compound & space group & method & estimated minimum direct band gap [eV] \\
\hline
Cd1 Ge1 Li2 Te4 & I-42m & ML-HSE06+D3 & 1.52 \\
Mg2 O4 Zr1 & P-3m1 & ML-DFT-HSE06 & 5.32 \\
Co1 O12 Se3 Ti1 & Cc & ML-DFT-HSE06 & 3.44 \\
Cu2GaAlTe2S2 & C2 & ML-DFT-HSE06 & 1.90 \\
C14H15Cl2N3Zn & P-1 & ML-r²SCAN+rVV10 & 2.60 \\
Li2 O8 Pd3 Te2 & Immm & ML-DFT-HSE06 & 2.05 \\
La3 P1 S3 & P-6 & ML-DFT-r2SCAN & 0.97 \\
Au2 In2 S1 Se3 & C2 & ML-r²SCAN+rVV10 & 1.65 \\
NaLi2PS4 & I-42m & ML-DFT-r2SCAN & 2.91 \\
Cd1 Cs1 Se3 Y1 & Cmcm & ML-r²SCAN+rVV10 & 2.66 \\
F8 Mn1 Pb2 & C2/m & ML-r²SCAN+U & 2.34 \\
Ga1 S3 Y1 Zn1 & Pnma & ML-DFT-HSE06 & 2.31 \\
Li1 O7 Rb1 Se2 & R-3m & ML-r²SCAN+U & 4.14 \\
CrHSeS & R3m & ML-r²SCAN+rVV10 & 1.62 \\
C18H16N2O2S2 & P-1 & ML-r²SCAN+rVV10 & 2.89 \\
Co1 Hf1 Li1 O4 & Imma & ML-r²SCAN+U & 2.45 \\